Approximate values from a learned model for known or invented materials (not simulated directly):

## SnS2 (0001)/Al4C3 (0001) interface
ML-r²SCAN+rVV10 results
dipole-induced potential shift at the interface: 1.09 eV

## ScPt (110)/InP (111)A interface, coincidence cell 2
ML-r²SCAN+rVV10 results
dipole-induced potential shift at the interface: -0.57 eV

## PtSi (101)/CuInTe2 (110) interface
ML-r²SCAN+rVV10 results
dipole-induced potential shift at the interface: 0.63 eV

## NaF (100)/YInO3 (11-20) interface
ML-r²SCAN+rVV10 results
dipole-induced potential shift at the interface: -1.38 eV

## I4/mmm TiAl3(112) on Fm-3m Rb2O(110), fit 3
ML-r²SCAN+rVV10 results
dipole-induced potential shift at the interface: 3.57 eV

## KLuS2 (0001)/RbTmO2 (10-14) interface, coincidence cell 3
ML-r²SCAN+rVV10 results
dipole-induced potential shift at the interface: -0.99 eV

## BaSnO3 (100)/zinc-blende BN (110) interface
ML-r²SCAN+rVV10 results
dipole-induced potential shift at the interface: -1.89 eV

## MgF2 (100)/Bi2TeO5 (100) interface
ML-r²SCAN+rVV10 results
dipole-induced potential shift at the interface: 1.26 eV

## Tc (10-10)/NiClF (001) (P4/nmm) interface, coincidence cell 2
ML-r²SCAN+rVV10 results
dipole-induced potential shift at the interface: -0.50 eV

## CaB2O4 (001)/NaCl (110) interface
ML-r²SCAN+rVV10 results
dipole-induced potential shift at the interface: -0.19 eV

## K2MgH4 (001)/BiCuS2 (100) interface
ML-r²SCAN+rVV10 results
dipole-induced potential shift at the interface: -1.86 eV

## ZrH2 (101)/Nb2O5 (100) interface
ML-r²SCAN+rVV10 results
dipole-induced potential shift at the interface: -1.32 eV

## Zr3Al3C5 (0001)/PtSb3 (110) (Im-3) interface
ML-r²SCAN+rVV10 results
dipole-induced potential shift at the interface: -1.77 eV

## As2S3 (010)/Cu3TaS4 (110) interface
ML-r²SCAN+rVV10 results
dipole-induced potential shift at the interface: -0.36 eV

## Pm-3m FeNi3(100) on R-3m NaInS2(10-14)
ML-r²SCAN+rVV10 results
dipole-induced potential shift at the interface: 1.29 eV

## R-3m NaInS2(10-14) on R-3m Ba2PCl(10-14)
ML-r²SCAN+rVV10 results
dipole-induced potential shift at the interface: 0.96 eV

## P63/mmc Nb2AlC(0001) on R-3m KNdS2(10-14)
ML-r²SCAN+rVV10 results
dipole-induced potential shift at the interface: 2.30 eV

## SrSi6N8 (010)/Ca2Ga2O5 (010) interface
ML-r²SCAN+rVV10 results
dipole-induced potential shift at the interface: 1.10 eV

## ScAl3C3 (10-12)/AlN (11-20) interface
ML-r²SCAN+rVV10 results
dipole-induced potential shift at the interface: 0.38 eV

## trigonal La2O3 (0001)/YPO4 (110) interface, coincidence cell 2
ML-r²SCAN+rVV10 results
dipole-induced potential shift at the interface: -1.23 eV

## LaZn (100)/BaSnO3 (110) interface
ML-r²SCAN+rVV10 results
dipole-induced potential shift at the interface: -1.10 eV

## Cmcm YSi(010) on F-43m ZnSe(110)
ML-r²SCAN+rVV10 results
dipole-induced potential shift at the interface: -2.08 eV

## ZnSnO3 (11-20)/B3 AgF (110) interface
ML-r²SCAN+rVV10 results
dipole-induced potential shift at the interface: 0.92 eV

## Cu2CdGeSe4 (103)/CsH (100) interface
ML-r²SCAN+rVV10 results
dipole-induced potential shift at the interface: 2.31 eV